Surrogate-model predictions

formula & space group & system & method & result \\
\hline
diamond-cubic Ge & Fd-3m & S on Ge's site next to interstitial Be & ML-estimated HSE06 & pairing energy (S$_\text{Ge}^{0}$ + Be$_\text{i}^{0}$ -> (S$_\text{Ge}$-Be$_\text{i}$)$^{0}$, isolated defects minus complex) 1.43 eV \\
monoclinic hafnium(IV) oxide & - & defect pair of B on the Hf site and a native O interstitial & ML-HSE06 & pairing energy (E$_F$ at midgap, isolated defects minus complex) 0.45 eV \\
4H-carborundum & - & defect pair of B on the Si site and Zn on the C site & ML-HSE06 & pairing energy (E$_F$ at the CBM, isolated defects minus complex) -0.6 eV \\
indium gallium zinc oxide & P2/m & defect pair of Be on the Ga site and Cd on the Ga site, ordered arrangement of the alloy atoms & ML-estimated HSE06 & pairing energy (E$_F$ at the CBM, isolated defects minus complex) -0.25 eV \\
wurtzite GaN & P63mc & Fe on Ga's site next to Y on Ga's site & surrogate HSE06 & pairing energy (Fe$_\text{Ga}^{0}$ + Y$_\text{Ga}^{0}$ + h⁺ -> (Fe$_\text{Ga}$-Y$_\text{Ga}$)$^{+}$, isolated defects minus complex) 0.13 eV \\
rutile GeO2 & P42/mnm & As on Ge's site next to Mg on Ge's site & surrogate HSE06 & pairing energy (neutral defects, isolated defects minus complex) 3.71 eV \\
elemental silicon & - & defect pair of a substitutional Ag dopant and Be in an interstitial position & surrogate HSE06 & pairing energy (neutral defects, isolated defects minus complex) 1.58 eV \\
baddeleyite (zirconium(IV) oxide) & - & defect pair of F on the O site and W on the Zr site & surrogate HSE06 & pairing energy (neutral defects, isolated defects minus complex) 0.59 eV \\
HfZrO4 & Pc & F on O's site next to Zn on Hf's site, an ordered alloy & estimated HSE06 & pairing energy (F$_\text{O}^{+}$ + Zn$_\text{Hf}^{0}$ -> (F$_\text{O}$-Zn$_\text{Hf}$)$^{+}$, isolated defects minus complex) 0.53 eV \\
gallium monoarsenide & - & defect pair of Mo on the Ga site and H in an interstitial position & surrogate HSE06 & pairing energy (Mo$_\text{Ga}^{+}$ + H$_\text{i}^{+}$ -> (Mo$_\text{Ga}$-H$_\text{i}$)$^{2+}$, isolated defects minus complex) 0.1 eV \\
α-aluminum(III) oxide & R-3c & defect pair of Ba on the Al site and Mg on the Al site & surrogate HSE06 & pairing energy (E$_F$ at the CBM, isolated defects minus complex) -0.36 eV \\
monoclinic gallium sesquioxide & - & defect pair of a Ga monovacancy and Li in an interstitial position & surrogate HSE06 & pairing energy (E$_F$ at midgap, isolated defects minus complex) 2.8 eV \\
α-quartz silicon(IV) oxide & P3$_2$21 & defect pair of Hf on the Si site and Te on the O site & estimated HSE06 & pairing energy (E$_F$ at midgap, isolated defects minus complex) 0.44 eV \\
aluminium nitride & - & defect pair of As on the N site and Ga on the Al site & estimated HSE06 & pairing energy (As$_\text{N}^{2+}$ + Ga$_\text{Al}^{0}$ -> (As$_\text{N}$-Ga$_\text{Al}$)$^{2+}$, isolated defects minus complex) 0.29 eV \\
A-lanthanum sesquioxide & - & defect pair of Hf on the La site and Li in an interstitial position & ML-predicted HSE06 & pairing energy (Hf$_\text{La}^{-}$ + Li$_\text{i}^{0}$ -> (Hf$_\text{La}$-Li$_\text{i}$)$^{-}$, isolated defects minus complex) 0.42 eV \\
zinc-blende GaSb & F-43m & Se on Sb's site next to a vacancy of Sb & surrogate HSE06 & pairing energy (E$_F$ at the VBM, isolated defects minus complex) 0.04 eV \\
tetragonal strontium titanium trioxide & I4/mcm & defect pair of F on the O site and Zr on the Sr site & ML-HSE06 & pairing energy (F$_\text{O}^{+}$ + Zr$_\text{Sr}^{+}$ -> (F$_\text{O}$-Zr$_\text{Sr}$)$^{2+}$, isolated defects minus complex) -0.12 eV \\
indium monophosphide & - & defect pair of B on the In site and C on the P site & ML-HSE06 & pairing energy (B$_\text{In}^{0}$ + C$_\text{P}^{-}$ + 3 h⁺ -> (B$_\text{In}$-C$_\text{P}$)$^{2+}$, isolated defects minus complex) -0.1 eV \\
h-boron nitride & - & defect pair of O on the N site and vanadium in an interstitial position & ML-HSE06 & pairing energy (O$_\text{N}^{-}$ + vanadium$_\text{i}^{-}$ -> (O$_\text{N}$-vanadium$_\text{i}$)$^{2-}$, isolated defects minus complex) 1.72 eV \\
wurtzite ZnO & P63mc & F on O's site next to interstitial Li & ML-HSE06 & pairing energy (E$_F$ at midgap, isolated defects minus complex) -0.54 eV \\
zinc-blende SiGe & F-43m & As on Ge's site next to C on Si's site, an ordered alloy & surrogate HSE06 & pairing energy (As$_\text{Ge}^{+}$ + C$_\text{Si}^{0}$ -> (As$_\text{Ge}$-C$_\text{Si}$)$^{+}$, isolated defects minus complex) -0.33 eV \\
Si2N2O & Cmc21 & Mn on Si's site next to S on N's site & ML-HSE06 & pairing energy (Mn$_\text{Si}^{+}$ + S$_\text{N}^{+}$ -> (Mn$_\text{Si}$-S$_\text{N}$)$^{2+}$, isolated defects minus complex) -0.59 eV \\
CuAu-I ordered InGaAs2 & P-4m2 & La on In's site next to Si on Ga's site, an ordered alloy & ML-predicted HSE06 & pairing energy (neutral defects, isolated defects minus complex) 0.05 eV \\
alpha-beryllium monoxide & - & defect pair of Li on the Be site and Re on the Be site & ML-estimated HSE06 & pairing energy (Li$_\text{Be}^{-}$ + Re$_\text{Be}^{-}$ -> (Li$_\text{Be}$-Re$_\text{Be}$)$^{2-}$, isolated defects minus complex) -0.28 eV \\